Estimated by a model fitted to DFT

crystal	method	remark	ideal work of separation [J m⁻²]
P21/m Pt6Si5(001) on P63/mmc SrIn2P2(0001)	ML-predicted r²SCAN+rVV10	this method failed a lab check: work of separation	2.38
P6_3/mmc Ta4AlC3 (0001)/Pm-3m YbHg (100)	ML-predicted r²SCAN+rVV10	-	2.9
I4_1/amd Sn (110)/I4_1/amd YSi2 (001)	ML-predicted r²SCAN+rVV10	-	1.48
P6_3/mmc Ti (0001)/C2/c CaGa4O7 (20-1)	ML-predicted r²SCAN+rVV10	this method failed a lab check: work of separation	3.78
P4/nmm ZrSiSe (001)/Fm-3m Al (100)	ML-predicted r²SCAN+rVV10	-	0.51
K (110)/β-gallia-type Al2O3 (100) interface	ML-predicted r²SCAN+rVV10	this method failed a lab check: a work of adhesion's change between two substrates	0.42
Pm-3m FeCo (110)/F-43m GaAs (110)	ML-predicted r²SCAN+rVV10	this method failed a lab check: work of separation	2.38
Fm-3m MgO (100)/Fm-3m LiF (100)	ML-predicted r²SCAN+rVV10	-	0.39